| crystal | space group | case | functional | remark | result |
|---|---|---|---|---|---|
| Ba4 Cs3 Li4 Sn4 Te9 | P-1 | - | ML-r2SCAN+rVV10 | - | effective mass of electrons 0.92 m_0 |
| a-ZrO2–crystalline W3HfC4 interface, with 2 O/nm² at the interface | - | - | ML-r2SCAN | a learned potential made the glass | ideal work of separation with unrelaxed surfaces 3.66 J/m² |
| (01-1) O6 Se1 Tl2 surface | P-1 | - | an ML model of the study of adsorption in HSE06+D4 (starting from r2SCAN's structures) | - | adsorption energy of hydrogen from HSE06 with the D4 dispersion correction -1.88 eV |
| Cd6 Cs2 S7 | P-421m | - | ML-r2SCAN | - | enthalpy of formation -0.94 eV/atom |
| amorphous tantalum silicon hafnium oxide (Si/(Ta+Si+Hf) = 0.24, Hf/(Ta+Si+Hf) = 0.12) | - | - | ML-r2SCAN+rVV10 | a learned potential made the glass | formation energy -3.08 eV/atom |
| (100) As2 Bi1 La1 O8 surface | P21/c | - | ML-r2SCAN+U | - | specific surface energy 0.55 J/m² |
| Ca2 Ga4 Ir3 La1 | P-4m2 | - | ML-r2SCAN | - | plasma energy ħω_p 3.56 eV |
| Cu2 S14 Sr9 Zn4 | C2/m | S vacancy defect (Vac_S) | ML-r2SCAN with HSE06 band edges | further charges may be stable | (0/+1) charge transition level above the VBM 1.36 eV |
| Ba1 P2 S8 Ti1 | P-1 | Ba–Ti antisite pair, charge: 0 | ML-r2SCAN+rVV10 | - | E_f (close antisite pair) 3.27 eV |
| Al2 As7 Ga4 In2 Sb1 | Pm | Au in an interstitial position (Au_i) | an ML model of the study of a defect (r2SCAN+rVV10, against HSE06's band edges) | further charges may be stable | mid-gap defect formation energy in the most favourable chemical-potential limit 1.73 eV |
| amorphous SiO2/HfO2 stack with an oxide layer whose cations are 75% sodium and 25% strontium | - | - | ML-r2SCAN | a learned potential made the glass; this method failed a lab check; the HfO2 is largely crystalline | Vth change -1.528 V |
| NbRh3 on AlSb(001) | - | - | ML-r2SCAN with HSE06 band edges | this method failed a lab check | electron barrier height 1.09 eV |
| NaMn(CN)3 | P21/c | - | ML-r2SCAN | - | effective mass of a hole (m*_h) 2.10 m_0 |
| amorphous SiO2/HfO2 stack with an oxide layer whose cations are 75% aluminum and 25% cesium | - | - | ML-r2SCAN | a learned potential made the glass; this method failed a lab check; the HfO2 is largely crystalline | Vth change -0.529 V |
| Nb1 Ni4 Sc12 W2 | P212121 | - | ML-r2SCAN | - | plasma energy ħω_p 1.36 eV |
| (113) C2 In9 Ir1 Sr2 surface | P4/mmm | - | ML-r2SCAN+rVV10 | - | specific surface energy 0.90 J/m² |
| Au1 Ca1 Rh1 Si2 | I-4m2 | - | ML-r2SCAN | - | predicted electronic band gap 0.00 eV |
| H6 Rb2 Ti1 | Fm-3m | - | ML-r2SCAN+rVV10 | - | effective mass of a hole (m*_h) 3.09 m_0 |
| Ca1 O4 Rh2 | P-1 | - | ML-HSE06 | - | predicted electronic band gap 2.72 eV |
| C15H7N3S2 | P21/m | - | ML-r2SCAN+rVV10 | - | effective mass of a hole (m*_h) 3.8 m_0 |
| Y3ScSe6 | P21/m | (010) surface | ML-r2SCAN+rVV10 | - | specific surface energy 0.84 J/m² |
| Hf1 O4 Sn1 | Cmmm | Zn dopant on a Sn site (Zn_Sn) | ML-DD-RSH-CAM | further charges may be stable | (0/+1) charge transition level above the VBM 1.28 eV |
| Al3 In2 La3 Se12 | P-421m | neutral Se vacancy defect (Vac_Se), Se-rich growth conditions | ML-r2SCAN | - | defect formation energy 2.16 eV |
| (201) Cu1 Ge1 N1 Th1 surface | P4/nmm | - | ML-RPBE | - | RPBE ΔE_ads(*N) -0.02 eV |